# Properties predicted by machine learning

crystal	space group	method	smallest principal plasma frequency [eV]
Ba2Dy8Zn	C2/m	ML-DFT (r2SCAN)	1.3
PtCuAg	I4mm	ML-DFT (r2SCAN)	6.4
Li3Mg3Ni4N4	Immm	ML-DFT (r2SCAN)	0.8
Ca2ScAu4Ge3	P-4m2	ML-DFT (r2SCAN)	3.3
Ca4Mg18Cu4Sn18Pt15	R3m	ML-DFT (r2SCAN)	3.9
MoCrRh4	Amm2	ML-DFT (r2SCAN)	2.8
Y6CoPdPt2	R3	ML-DFT (r2SCAN)	1.8
La6TeO2S3	C2/m	ML-r2SCAN+rVV10	1.8
Sb4CuGa	P2_1/m	ML-DFT (r2SCAN)	2.0
Li2TmPd2	I4/mmm	ML-DFT (r2SCAN)	4.8
La4Se3	R-3m	ML-DFT (r2SCAN)	1.6
AlSi3Te2Pd4Au12	C2/m	ML-DFT (r2SCAN)	2.7
Mg5NiAu6	Immm	ML-DFT (r2SCAN)	5.8
ThIr2As	P2_1/c	ML-DFT (r2SCAN)	1.8
Rh3Ta2Ru4	C2/m	ML-DFT (r2SCAN)	3.4
BaNi3Ge2	C2/m	ML-DFT (r2SCAN)	1.7
Nb12GaAs3	Pmmm	ML-DFT (r2SCAN)	2.8
CaZn4Cu	Cmcm	ML-DFT (r2SCAN)	5.3
S2V3Mo	R-3m	ML-DFT (r2SCAN)	2.9
CaEu2TaO6	P2_1/c	ML-DFT (r2SCAN)	0.2
HfPdNiSi2	P2/c	ML-DFT (r2SCAN)	3.1
Sr3Y4MgAl12	Cmcm	ML-DFT (r2SCAN)	1.7
VNiAs	Pnma	ML-DFT (r2SCAN)	0.9
CaMn3Rh4	R-3m	ML-DFT (r2SCAN)	2.8